Learned estimates of DFT results for possibly hypothetical materials (not first-principles results):

crystal & method & remark & EWF [eV] \\
\hline
largely disordered ZrHf on amorphous Al$_{2}$O$_{3}$ & ML-r²SCAN & a learned potential made the glass; this method failed a lab check & 3.60 \\
Sb$_{3}$Pt on amorphous Al$_{2}$O$_{3}$ & ML-r²SCAN & a learned potential made the glass; this method failed a lab check & 4.73 \\
crystalline Ta$_{3}$NbC$_{4}$ on amorphous Al$_{2}$O$_{3}$ & ML-r²SCAN & a learned potential made the glass; this method failed a lab check & 3.88 \\
crystalline PdRu on amorphous SiO$_{2}$ & ML-r²SCAN & a learned potential made the glass; this method failed a lab check & 4.79 \\
crystalline Mo$_{3}$IrN$_{4}$ on amorphous ZrO$_{2}$ & ML-r²SCAN & a learned potential made the glass; this method failed a lab check & 4.09 \\
MoW on amorphous Al2O3 with 4.5 O/nm² between them & ML-r²SCAN & a learned potential made the glass; this method failed a lab check & 4.47 \\
Y$_{3}$Al on amorphous ZrO$_{2}$ & ML-r²SCAN & a learned potential made the glass; this method failed a lab check & 3.57 \\
Ti3Ni on amorphous Al2O3 with 7 O/nm² between them & ML-r²SCAN & a learned potential made the glass; this method failed a lab check & 3.66 \\
ZrBi on amorphous SiO$_{2}$ & ML-r²SCAN & a learned potential made the glass; this method failed a lab check & 4.19 \\
crystalline VWN$_{2}$ on amorphous HfO$_{2}$, interfacial oxygen 7 nm⁻² & ML-r²SCAN & a learned potential made the glass; this method failed a lab check & 5.46 \\
Ir$_{3}$W on amorphous HfSiO$_{4}$ & ML-r²SCAN & a learned potential made the glass; this method failed a lab check & 4.87 \\
Fe$_{3}$Zn on amorphous HfO$_{2}$ & ML-r²SCAN & a learned potential made the glass; this method failed a lab check & 3.99 \\